Estimated by a model fitted to DFT

Q: What does estimated r2SCAN+rVV10 give for Al(100) (Fm-3m) deposited on NbAs2(20-1) (C2/m)?
A: The work of separation W_sep is 1.9 J/m^2.

Task: estimate the estimated r2SCAN+rVV10 result for the Au(001)–Y-terminated YB2(0001) (aluminium diboride structure) interface (remark: this method has passed no lab check, and failed one on pairs that react).
Answer: work of separation W_sep 3.49 J/m^2

Q: What does estimated r2SCAN+rVV10 give for P21/c Pd7Se2(001) on P-3m1 MgBr2(0001) (remark: this method failed a lab check: work of separation)?
A: The work of separation W_sep is 0.32 J/m^2.

Task: estimate the estimated r2SCAN+rVV10 result for TiH2(112) (I4/mmm) deposited on BaO(100) (Fm-3m) (remark: this method failed a lab check: work of separation).
Answer: work of separation W_sep 1.44 J/m^2

Q: What does estimated r2SCAN+rVV10 give for R-3m KLaO2(0001) on P63/mmc MoTe2(0001)?
A: The work of separation W_sep is 0.25 J/m^2.

Task: estimate the estimated r2SCAN+rVV10 result for Pm-3m PdCu3(110) on I-42d CuGaS2(110) (remark: this method failed a lab check: work of separation).
Answer: work of separation W_sep 1.8 J/m^2

Q: What does estimated r2SCAN+rVV10 give for Ir(100) (Fm-3m) deposited on IrSi(101) (Pnma)?
A: The work of separation W_sep is 4.77 J/m^2.

Q: What does estimated r2SCAN+rVV10 give for PrMg2(100) (Fd-3m) deposited on TiB(001) (Pnma)?
A: The work of separation W_sep is 3.6 J/m^2.

Task: estimate the estimated r2SCAN+rVV10 result for Immm Nb3B4(101) on P63/m Nb3Se4(10-10).
Answer: work of separation W_sep 2.16 J/m^2

Task: estimate the estimated r2SCAN+rVV10 result for NiMnSb(111) (F-43m) deposited on TaGe2(10-11) (P6222).
Answer: work of separation W_sep 2.95 J/m^2

Task: estimate the estimated r2SCAN+rVV10 result for Gd3NbO7(111) (Cmcm) deposited on CaCN2(11-20) (R-3m).
Answer: work of separation W_sep 1.72 J/m^2

Task: estimate the estimated r2SCAN+rVV10 result for the Zn(0001)–O-terminated PtCoO2(0001) (delafossite structure) interface (remark: this method has passed no lab check, and failed one on pairs that react).
Answer: work of separation W_sep 2.69 J/m^2